However they are worded, all statements below give machine-learned estimates of the named method's results, not calculations or measurements. Some random noise has been added.

Within ML-predicted HSE, the binding energy Eb (neutral defects, isolated defects minus complex) for a Sc interstitial defect adjacent to Mo on the Si site (Scᵢ–Mo_Si) in sinoite (disilicon dinitride oxide) comes to 4.9 eV.
Within ML-predicted HSE, the binding energy for neutral defects (positive = bound) for carbon at the zinc position adjacent to the boron interstitial in TeZn comes to 3.6 eV.
For reference, the ML-predicted r²SCAN separation energy per unit area (after relaxation, impurity kept on the side that minimizes the energy) for the TiN(001)/anti-CdI2-structured Ta$_2$C(01$\bar{1}$1) interface after the addition of 6.7e14 carbon atoms per square centimetre (remark: not checked against measurements) is 1.1 J/m².
The ML-predicted HSE pairing energy (neutral pair from neutral constituents, positive means attraction) for a Re-on-B substitution neighboring a H-on-As substitution in zinc-blende BAs is about 2.74 eV.
This section concerns Cr(110) in contact with rock salt-structured MgO(110) across an interface containing 5.4 titanium atoms per square nanometre (remark: not checked against measurements), whose impurity-modified work of separation in ML-predicted r²SCAN is 2.7 J/m².
The entry for the Hf_Ge–Y_Ge center in Ge (germanium) records the ML-predicted HSE pair binding energy (neutral pair from neutral constituents, positive means attraction) as 1.89 eV.
Q: What is the ML-predicted HSE binding energy (positive if they attract) (between neutral defects) for the Pt interstitial paired with the Ni interstitial in 2H-MoS2 (P6_3/mmc, No. 194)? A: 0.8 eV.
Next is selenium incorporated on the carbon sublattice paired with interstitial oxygen in 3C-carborundum (F-43m), where ML-predicted HSE puts the binding energy of the complex (positive if bound) for neutral pair from neutral constituents at about 1.7 eV.
Next is the Ga-S pair (Ga_Si–S_Si) in silicon-I, where ML-predicted HSE puts the pairing energy (neutral defects, > 0 is attractive) at about 2.1 eV.
In the case of a single sodium interstitial at the plane of contact between Au (fcc) and Si(111) (remark: an idealized interface), the segregation energy per atom (most stable interface position minus a position inside the semiconductor) from ML-predicted r²SCAN is about -2.8 eV.
The ML-predicted HSE value of the E_b (isolated defects minus complex) for neutral pair from neutral constituents for Cl on O's site next to interstitial Nb in hexagonal La2O3 (P-3m1) is -0.6 eV.
The ML-predicted r²SCAN prediction for the interfacial dopant segregation energy of substitutional phosphorus on the Ge site at the Ge(001) face beneath a layer of LaSi (remark: an idealized interface) is about -2.1 eV.
For the trapping energy (energy released when the neutral cluster binds one more neutral interstitial) of Si containing one zinc atom in an interstitial position attached to a single Zn4V defect, ML-predicted HSE yields about 2.9 eV.
